Estimates, from a fitted model

# ML-estimated resistivity ρ [μΩ cm]; ML-estimated melting point T_m [K]; ML-estimated Debye temperature θ_D [K]; ML-estimated modulus of elasticity [GPa]
tetragonal Ba1 Fe1 Ni1 P2 (I4/mmm): 65, 1511, 350, 120
LaCrAs3: 142, 1501, 276, 110
TbCu4Ho: 31.2, 1137, 221, 65
Mo4 P2 Yb1: 85, 2057, 381, 240
Fe2 Ir2 O7: 48.0, 1645, 456, 230
Cr1 Nd1 O1 P1: 1022, 1748, 312, 110
Li1 S1 Zr2: 64, 1672, 346, 120
Pb0.1Bi0.9: 137, 489, 105, 33